{"formula": "Au3PtZn4Y3Gd", "sg": "C222", "case": "(110) facet", "xc": "ML-r²SCAN", "WF [eV]": 3.5}
{"formula": "Cd4Al3Mg2Na3S12", "sg": "Pna21", "case": "(100) facet", "xc": "an ML model of the study of adsorption in HSE06 (starting from r²SCAN+rVV10's structures)", "HSE06 adsorption energy of CO [eV]": -0.4}
{"formula": "amorphous Sn10Se78Te12", "xc": "ML-r²SCAN with HSE06's shift", "remark": "a learned potential made the glass; this method failed a lab check", "predicted optical band gap (Tauc) [eV]": 1.1}
{"formula": "Zr2Zn3Cs", "sg": "Pmmn", "case": "(001) facet", "xc": "ML-r²SCAN", "E_surf [J/m²]": 0.1}